Task: estimate the ML-r²SCAN+rVV10 result for the AlZn2CuS4(10-1) surface (space group Pc).
Answer: surface energy σ 0.70 J/m^2

Task: estimate the ML-r²SCAN+D4 result for ordered ZnSe0.875S0.125 (space group P-6m2).
Answer: modulus of rigidity (G) 30.0 GPa

Q: What does ML-DFT (r2SCAN) give for the V2HfSrB8(100) surface (space group Amm2)?
A: The vacuum work function is 3.26 eV.

Task: estimate the ML-DFT (r2SCAN) result for TcMg16As7N24 (space group P1) (T/K = 300).
Answer: lattice thermal conductivity κ_pure of isotopically pure material 17.4 W/m-K

Q: What does ML-r²SCAN+rVV10 with HSE06 band edges give for RuSi (110) with a PtO2 (010) overlayer?
A: The VBO (PtO2 relative to RuSi) is -1.03 eV.

Q: What does ML-GW (G0W0 from r²SCAN) give for ordered MgTe0.25S0.75 (space group R-3m)?
A: The predicted bandgap energy is 1.81 eV.

Q: What does ML-DFT (r2SCAN) give for RhCo6Zr12 (space group C2/m)?
A: The plasma energy ħω_p is 2.07 eV.

Q: What does ML-r²SCAN+rVV10 give for amorphous Nb49Ti27Ge14Si10 oxide (remark: a learned potential made the glass)?
A: The elastic modulus is 75 GPa.